Machine-learning estimates, not calculations

With ML-predicted HSE06, we obtain for Re on In's site next to Zn on In's site in zinc-blende InP a fixed-charge binding energy for Re_In(0) + Zn_In(-1) → Re_In–Zn_In(-1) of 0.02 eV.
With ML-estimated r2SCAN, we obtain for Mn_Mg bound to a nearest-neighbour Mg vacancy in the 0 charge state in MgO in Fm-3m (rock-salt) an activation energy for migration of 2.8 eV.
Calculations on interstitial gold diffusion in AlAs in F-43m (zinc-blende, charge -1) with ML-estimated r2SCAN yield an activation energy for migration of 0.71 eV.
With ML-estimated HSE06, we obtain for the nearest-neighbour configuration of Be at a site normally held by Sn and Zn substituting for Sn in alpha-SnO in P4/nmm a binding energy for E_F pinned at the valence band's top of 0.29 eV.
With ML-predicted HSE06, we obtain for S in place of one C atom beside F replacing a C atom in diamond (C) a binding energy (positive if they attract) (F_C(0) + S_C(+1) → F_C–S_C(+1)) of 5.42 eV.
With ML-HSE06, we obtain for palladium at a germanium site beside aluminum replacing a germanium atom in diamond-cubic Ge in Fd-3m a charge-neutral pair binding energy of 0.66 eV.
Calculations on interstitially diffusing As carrying total charge +3 in AlN (wurtzite) with ML-r2SCAN yield a rate-limiting migration barrier of 1.59 eV.
Calculations on S on the O sublattice next to an interstitial C atom in monoclinic HfO2 in P21/c with ML-predicted HSE06 (remark: shallow levels aren't counted) yield a E(-3/-4) − E_VBM of 5.65 eV.
With estimated r2SCAN, we obtain for the -1 state of vacancy-assisted I on As sites (with V_As) in GaAs (zinc-blende) a diffusion barrier of 3.06 eV.
Calculations on W in interstitial configuration carrying total charge +4 in SnO2 (rutile) with ML-estimated r2SCAN yield a migration barrier of 1.55 eV.
Calculations on the nearest-neighbour configuration of N on the O sublattice and the Cd_La substitutional defect in hexagonal La2O3 in P-3m1 with ML-predicted HSE06 yield a Fermi-level-dependent binding energy at the conduction band's bottom of -0.22 eV.
Calculations on the F_i-Ni_i complex in α-Al2O3 with ML-predicted HSE06 (remark: shallow levels aren't counted) yield a +3/+2 level relative to the VBM of 0.41 eV.
Calculations on a single Al atom replacing Hf as a nearest neighbour of Y substituting for Hf in hafnon (HfSiO4) with ML-predicted HSE06 yield an equilibrium binding energy at the conduction band's bottom of -0.19 eV.
With estimated r2SCAN, we obtain for migration of interstitial Pd in ZnO in P63mc (wurtzite, charge +2) a kinetic barrier to long-range diffusion of 0.98 eV.
With ML-predicted HSE06, we obtain for a K_i interstitial beside a Cr interstitial in zinc-blende ZnS in F-43m a complex binding energy for total charge +3 of -0.63 eV.
Calculations on a complex of Fe in place of one Zn atom and a H interstitial in zinc-blende ZnSe in F-43m with ML-predicted HSE06 yield a binding energy (positive if they attract) (between neutral defects) of 0.42 eV.